Machine-learning estimates, not calculations

* Nb2B3(010)/Co2AlSi2(11-20) junction: ML-estimated r²SCAN+rVV10 work of separation 3.98 J m⁻²
* CuGaS2(110)/Rb2PbCl6(110) junction: ML-estimated r²SCAN+rVV10 work of separation 0.38 J m⁻²
* Ta(110)/FeCo(110) junction: ML-estimated r²SCAN+rVV10 work of separation 5.17 J m⁻²
* P6/mmm CoSn(10-10) on F-43m GaSb(111)B: ML-estimated r²SCAN+rVV10 (remark: this method failed a lab check: work of separation) work of separation 1.66 J m⁻²
* RuO2(110)/NaO(10-10) junction: ML-estimated r²SCAN+rVV10 (remark: this method failed a lab check: work of separation) work of separation 1.42 J m⁻²
* Mo(100)/Sr4P2O(101) junction: ML-estimated r²SCAN+rVV10 (remark: this method failed a lab check: work of separation) work of separation 1.74 J m⁻²
* Re(0001) on Sn-ended Zr2SnC(0001): ML-estimated r²SCAN+rVV10 (remark: this method has passed no lab check, and failed one on pairs that react) work of separation 3.5 J m⁻²
* Fm-3m TiN(100) on P-3m1 PtTe2(0001): ML-estimated r²SCAN+rVV10 work of separation 0.77 J m⁻²
* Pnma Cr3C2(001) on C2/m Gd3BiO3(100): ML-estimated r²SCAN+rVV10 (remark: this method failed a lab check: work of separation) work of separation 2.59 J m⁻²
* Fm-3m Au(111) on P-62m Pd2Ge(10-10): ML-estimated r²SCAN+rVV10 work of separation 2.34 J m⁻²
* TaRu(101)/BaSi2O5(100) junction: ML-estimated r²SCAN+rVV10 (remark: this method failed a lab check: work of separation) work of separation 1.08 J m⁻²
* Pm-3m ScPd3(111) on C2/m TaTe2(20-1): ML-estimated r²SCAN+rVV10 work of separation 1.54 J m⁻²
* Mo3Ge(100)/AgTaF6(001) junction: ML-estimated r²SCAN+rVV10 (remark: this method failed a lab check: work of separation) work of separation 1.55 J m⁻²
* P4/mmm MnPt(101) on P42/mnm MnF2(101): ML-estimated r²SCAN+rVV10 (remark: this method failed a lab check: work of separation) work of separation 1.33 J m⁻²
* Fm-3m ZrN(100) on Fm-3m NdTe(100): ML-estimated r²SCAN+rVV10 work of separation 1.16 J m⁻²
* R-3c Ga2O3(01-12) on Fm-3m Rb2S(110): ML-estimated r²SCAN+rVV10 work of separation 0.8 J m⁻²
* I4/mmm Ba4As2O(101) on I-42d CuBS2(103): ML-estimated r²SCAN+rVV10 work of separation 1.27 J m⁻²
* NbGe2(10-10)/LaSn3(100) junction: ML-estimated r²SCAN+rVV10 work of separation 2.05 J m⁻²
* P6/mmm TaB2(10-11) on P212121 BaGeO3(001): ML-estimated r²SCAN+rVV10 (remark: this method failed a lab check: work of separation) work of separation 0.8 J m⁻²
* Al(001) on Sr-ended SrSnO3(010): ML-estimated r²SCAN+rVV10 (remark: this method failed a lab check: a work of adhesion's change between two substrates) work of separation 1.43 J m⁻²
* P21/m Ta2Se3(10-1) on Cmcm ScGe2(010): ML-estimated r²SCAN+rVV10 work of separation 1.23 J m⁻²
* NiAl(110) on Sn-ended Ti2SnC(0001): ML-estimated r²SCAN+rVV10 (remark: this method has passed no lab check, and failed one on pairs that react) work of separation 2.06 J m⁻²
* Ir(111)/ScAl3(111) junction: ML-estimated r²SCAN+rVV10 work of separation 4.95 J m⁻²
* NbIr3(111)/ZrIr3(100) junction: ML-estimated r²SCAN+rVV10 work of separation 5.44 J m⁻²
* Pm-3m ScPt(111) on P4/nmm Ta2Se(001): ML-estimated r²SCAN+rVV10 work of separation 1.16 J m⁻²
* NbC(100)/NbTe2(20-1) junction: ML-estimated r²SCAN+rVV10 work of separation 0.94 J m⁻²
* Fm-3m NbC(100) on R-3m SrZrN2(10-14): ML-estimated r²SCAN+rVV10 (remark: this method failed a lab check: work of separation) work of separation 1.13 J m⁻²
* Al(001) on YTaO4(−111) (M′-fergusonite structure): ML-estimated r²SCAN+rVV10 (remark: this method failed a lab check: a work of adhesion's change between two substrates) work of separation 0.82 J m⁻²
* Ir2Si(001)/La2TiO5(001) junction: ML-estimated r²SCAN+rVV10 (remark: this method failed a lab check: work of separation) work of separation 2.06 J m⁻²
* Ag(001) on YF3(111) (β-YF3 structure): ML-estimated r²SCAN+rVV10 (remark: this method failed a lab check: a work of adhesion's change between two substrates) work of separation 0.48 J m⁻²
* TaMoN(001)/BaZrN2(001) junction: ML-estimated r²SCAN+rVV10 (remark: this method failed a lab check: work of separation) work of separation 0.79 J m⁻²
* Fm-3m Ag(100) on Cc Cu2SiSe3(010): ML-estimated r²SCAN+rVV10 (remark: this method failed a lab check: work of separation) work of separation 1.09 J m⁻²